| Formula | Symmetry | System | Functional | Ionization energy [eV] |
|---|---|---|---|---|
| Sr12Lu23BiO48(001) | Cm | from the bulk band edges | ML-DFT (r2SCAN) | 3.68 |
| LiSrCuO2(110) | P4122 | from the bulk band edges | ML-DFT (r2SCAN) | 3.19 |
| CdSiAs2(110) | I-42d | from the bulk band edges | ML-r2SCAN+rVV10 | 5.15 |
| PdGeSeS2(001) | C2/m | from the bulk band edges | ML-hybrid DFT (HSE06) | 6.44 |
| Ca2MgO3(11-1) | C2/c | from the bulk band edges | ML-hybrid DFT (HSE06) | 5.01 |
| LaInN2(1-10) | P-1 | from the bulk band edges | ML-DFT (r2SCAN) | 3.70 |
| AcMoO4F(110) | C2/m | from the bulk band edges | ML-DFT (r2SCAN) | 8.70 |
| Sr2Cd(AsSe4)(As2Se7) | P21/c | (001)-oriented surface, from the bulk band edges | ML-hybrid DFT (HSE06) | 5.84 |
| Ca2SiO4 | Pbam | (110) surface, from the bulk band edges | ML-hybrid DFT (HSE06) | 4.61 |
| CsMgBr3(11-20) | P63/mmc | from the bulk band edges | ML-r2SCAN+rVV10 | 6.96 |
| In2TeSe4 | I4/m | (112) surface, from the bulk band edges | ML-hybrid DFT (HSE06) | 6.27 |
| Be2(NO3)3F(101) | C2 | from the bulk band edges | ML-DFT (r2SCAN) | 8.61 |